Estimates, from a fitted model

Table. ML-estimated band gap [eV].
BaCd0.9Sr0.1SeO: 2.47
In0.04Lu1.96CCl2: 1.14
Ni0.036Cu0.144HfSe2: 0.83
Fe2Ni2W3S11: 0.71
Hg4P2I3: 1.76
GdY3VO9: 3.04
K0.95Zn0.45Ni0.55O3: 1.73
Sr1.36Ba0.64RhTaO6: 2.06
lanthanum yttrium sulfide: 2.29
CaTi0.7C0.3O3: 3.57
Nb2Ag0.42Na0.58PS10: 1.64
SmHSe: 1.98
KSbO2: 2.88
Ba3Gd2(PO4)4: 6.69
Ga0.37In1.63Se3: 1.96
Cs2GeI4Br2: 1.46